## amorphous SiO2/HfO2 with an oxide layer of 75% Nd and 25% Te
ML-DFT (r2SCAN) results
remark: a learned potential made the glass; this method failed a lab check; the HfO2 is largely crystalline
change in threshold voltage: -0.552 V

## amorphous SiO2/HfO2 gate stack with 50% Po–50% Sr oxide dipole layer
ML-DFT (r2SCAN) results
remark: a learned potential made the glass; this method failed a lab check; the HfO2 is largely crystalline
change in threshold voltage: -1.093 V

## amorphous SiO2/HfO2 gate stack with 50% Sr–50% Ra oxide dipole layer
ML-DFT (r2SCAN) results
remark: a learned potential made the glass; this method failed a lab check; the HfO2 is largely crystalline
change in threshold voltage: -1.192 V

## amorphous SiO2/HfO2 gate stack with 75% Ag–25% Lu oxide dipole layer
ML-DFT (r2SCAN) results
remark: a learned potential made the glass; this method failed a lab check; the HfO2 is largely crystalline
change in threshold voltage: -0.870 V